Surrogate-model predictions

At the ML-r2SCAN level, Ce2UBi12As24H36 [P31c] shows an average electron effective mass of 5.0 m_e.